Estimates, from a fitted model

For each compound: ML-estimated thermal conductivity [W m⁻¹ K⁻¹]; ML-estimated linear thermal expansion coefficient [ppm/°C]
NaTeTl 0.52 30.8
Na3SiIr3Se2S6 2.08 14.6
K2CaO2 3.65 21.5
CdSnP₁.₇As₀.₃ 3.44 6.1
Ag₅Al₂Rb₃S₇ 0.362 21.4
B₃FeSe₁₀Zn₄ 2.35 10.2
HgSe₄Tb₂ 1.10 8.3
BiPdI3Br4 0.58 32.1
Nb0.06Ta0.94Fe1.14Te3 1.76 16.4
Au₃Pb₅ 21.8 21.0
Br₃Sc 1.70 23.6
Cd₃Ge₂Te₆ 0.87 11.9
Tm0.26Nb0.74CoSb 6.3 9.0
InP₃Pd 3.75 8.6
Se₀.₂₆Zr₀.₇₄O₂ 2.95 8.9
ErNb₀.₉₄Sb₀.₀₆O₄ 2.59 8.1
Hg₃Mo₂O₇ 2.44 14.8
Zr4CdCu3O12 2.85 7.6
Bi₇Re₃ (Im3̄m) 3.98 12.5
Cu₃NbS₃.₈₈Se₀.₁₂ 3.70 11.5
Al₅Bi₃O₁₂ 5.4 8.2
BrPS 2.26 27.7
AlSnTe3 0.67 13.8
BiBr₂CuSe 0.69 18.7
CeGa (R3m) 4.73 12.9
Mn₀.₃₈₈Cr₀.₅₈₂Fe₀.₀₂Li₀.₀₀₅CO₃ 5.3 10.0
AsCeNi 2.94 13.9
AlIO 4.02 17.2
Cr₂F₈K₃O₂Tl 1.25 21.6
Ca₀.₁₄Sr₀.₈₆F₂ 3.69 20.2
LiY₀.₇₄Lu₀.₂₆F₄ 4.38 12.9
CrAs2 6.4 11.8